* amorphous Ge7Si17Sb54S22 (at.%): ML-r²SCAN+rVV10 (remark: a learned potential made the glass) Young's modulus 32.7 GPa
* H22C27N3O6 in P-1: ML-r2SCAN isotropic average of the lattice thermal conductivity tensor at 300 K without isotopic disorder (phonon Boltzmann equation, r2SCAN meta-GGA) 1.71 W/(m K)
* CaAg2TeS4 in Imma: ML-r2SCAN bulk resistivity at room temperature 88 uOhm cm
* Ni3 Pd4 in Fmm2: ML-r2SCAN formation energy per atom 0.03 eV atom⁻¹
* S1 Sb2 in Cmcm: ML-PBEsol+SOC bulk resistivity at room temperature 33.2 uOhm cm
* Si2 Sr1 in P6/mmm, (21-30) surface: ML-r²SCAN+rVV10 electron work function 3.32 eV
* Al2 Ge1 Sc3 in P-4: ML-r2SCAN rigidity modulus 46.0 GPa
* amorphous As36Si21Te38Se5: ML-r²SCAN+D3 (remark: a learned potential made the glass) ΔE_f 0.04 eV atom⁻¹